Machine-learning estimates, not calculations

trigonal GeO2 (space group P3121), diffusion of interstitial N, α-quartz, 3- charge state by ML-predicted DFT (r2SCAN) => migration barrier 1.53 eV
h-BN (space group P63/mmc), Fe substitutional on B adjacent to a Be substitutional on B (Fe_B–Be_B) by estimated hybrid DFT (HSE06) => binding energy for (Be_B-Fe_B)′ formed from Be_B′ + Fe_B× (> 0 is attractive) 0.25 eV
orthorhombic HfO2 (space group Pca21), diffusion of interstitial Re, polar orthorhombic, 1+ charge state by surrogate DFT (r2SCAN) => migration barrier 2.65 eV
α-Al2O3 (space group R-3c), Nb substitutional on Al adjacent to a Cl substitutional on O (Nb_Al–Cl_O) by ML-hybrid DFT (HSE06) => binding energy for (Cl_O-Nb_Al)× formed from Cl_O• + Nb_Al′ (> 0 is attractive) 1.15 eV
AlN, Be interstitial adjacent to a Si substitutional on N (Be_i–Si_N) by ML-predicted hybrid DFT (HSE06) (remark: shallow levels aren't counted) => charge-state transition level (5+/4+) referenced to the VBM 0.22 eV
Si, Li interstitial adjacent to a Cl interstitial (Li_i–Cl_i) by ML-hybrid DFT (HSE06) (remark: shallow levels aren't counted) => charge-state transition level (+/0) referenced to the VBM 0.82 eV
GaAs, In substitutional on Ga adjacent to a Hf substitutional on Ga (In_Ga–Hf_Ga) by ML-hybrid DFT (HSE06) => binding energy for (Hf_Ga-In_Ga)• formed from Hf_Ga• + In_Ga× (> 0 is attractive) 0.01 eV
Ge, substitutional Sb atom adjacent to a substitutional O atom (Sb_Ge–O_Ge) by ML-predicted hybrid DFT (HSE06) (remark: shallow levels aren't counted) => charge-state transition level (+/-) referenced to the VBM 0.51 eV
cubic BAs (space group F-43m), diffusion of interstitial Ta, zinc-blende, 1+ charge state by estimated hybrid DFT (HSE06) => migration barrier 2.76 eV
2H-WSe2 (space group P63/mmc), vacancy on the Se sublattice adjacent to a Ga substitutional on W (V_Se–Ga_W) by ML-predicted hybrid DFT (HSE06) (remark: shallow levels aren't counted) => charge-state transition level (+/0) referenced to the VBM 0.19 eV
beta-Si3N4, vanadium interstitial adjacent to a Mn interstitial by estimated hybrid DFT (HSE06) => binding energy for (Mn_i-vanadium_i)•••• formed from Mn_i•• + vanadium_i•• (> 0 is attractive) -1.43 eV
ZnO, Be interstitial adjacent to an As substitutional on O (Be_i–As_O) by estimated hybrid DFT (HSE06) (remark: shallow levels aren't counted) => charge-state transition level (2+/+) referenced to the VBM 0.46 eV